Estimates, from a fitted model

Columns: ML-estimated band gap [electronvolts]; ML-estimated bulk modulus [GPa]
Y2Cu2GeSe6 = 1.5 55
LiAl0.6Ga0.4Te2 = 2.3 31
Zn0.91Mn0.09Te = 2.3 48
SnO0.1Se0.9 = 0.9 34
Tl2Mn2S7 = 1.6 32
Zr0.05NaP1.95B3S10 = 3.2 18
Sc3Y2Ir2Ni3O14 = 1.5 180
OsSb1.84Sn0.16 (Pnnm) = 0.23 130
Dy2La5F21 = 8.8 90
Rb0.05K0.95I = 6.0 12
GdZnO3 = 4.1 150
Ba0.95Eu0.05S = 2.9 47
BaNb2FeAs3O15 = 2.4 69
MnI4 = 2.0 13
Li2Ca3(SeO3)4 = 5.2 40
rhombohedral CuSnO3 (copper stannate) (R-3) = 2.6 120